README: all listed values are machine-learned estimates of what the stated method would give and should not be cited as calculations or measurements. Some random noise has been added.

Using ML-predicted r²SCAN, we find that the segregation energy per dopant atom for Al substituting for Si placed at the Sn-on-Si (001) interface (remark: an idealized interface) is about -1.03 eV.
ML-predicted r²SCAN predicts the segregation energy (dopant energy at the best interface site minus that inside the semiconductor) for the ZrGe2/SiGe (001) heterointerface hosting substitutional S on the Si site (remark: an idealized interface) to be -1.3 eV.
Density functional theory with ML-predicted HSE puts the binding energy (positive if they attract) (between neutral defects) for a Nb–vacancy defect pair (Nb_Ti–V_O) in anatase TiO2 (No. 141) at -0.69 eV.
In this work, the pair binding energy for neutral defects (energy released on pairing) for a complex of a vanadium dopant on a Ca site and a F monovacancy in cubic CaF2 (calcium fluoride) (Fm-3m) at the ML-predicted HSE level is 0.4 eV.
Checked the ML-predicted r²SCAN work of separation for In (101)/orthorhombic perovskite-structured YAlO3 (100) with 7.9 Si atoms per square nanometre between film and substrate (remark: not checked against measurements) and got 0.9 J/m2.
Note that the ML-predicted HSE binding energy (positive if they attract) (between neutral defects) for Be on Si's site next to Na on Ge's site in zinc-blende SiGe (F-43m, an ordered alloy) is 1.9 eV.
